Estimated by a model fitted to DFT

Fm-3m Pt(111) on C2/m Nb2Se(100); ML-r2SCAN+rVV10; W<sub>sep</sub> 3.26 J/m^2
NbC(100) [Fm-3m] on a SiC<sub>2</sub>N<sub>4</sub>(100) [Pn-3m] substrate; ML-r2SCAN+rVV10 (remark: this method failed a lab check: work of separation); W<sub>sep</sub> 1.07 J/m^2
Ac(110) [Fm-3m] on a CaTiO<sub>3</sub>(010) [Pnma] substrate; ML-r2SCAN+rVV10 (remark: this method failed a lab check: work of separation); W<sub>sep</sub> 1.91 J/m^2
P4/mmm MnGa(001) on Pm-3m SrHg(100); ML-r2SCAN+rVV10; W<sub>sep</sub> 2.31 J/m^2
PbTe(100) [Fm-3m] on a LiRhO<sub>2</sub>(10-14) [R-3m] substrate; ML-r2SCAN+rVV10; W<sub>sep</sub> 0.98 J/m^2
TlBiTe<sub>2</sub>(0001) [R-3m] on an Al<sub>2</sub>O<sub>3</sub>(01-12) [R-3c] substrate; ML-r2SCAN+rVV10; W<sub>sep</sub> 0.4 J/m^2
I4/mmm TiAl3(112) on R-3m SrCeN2(10-14); ML-r2SCAN+rVV10 (remark: this method failed a lab check: work of separation); W<sub>sep</sub> 1.77 J/m^2
HfW<sub>2</sub>(100) [Fd-3m] on a ZnAl<sub>2</sub>Se<sub>4</sub>(100) [I-4] substrate; ML-r2SCAN+rVV10 (remark: this method failed a lab check: work of separation); W<sub>sep</sub> 2.71 J/m^2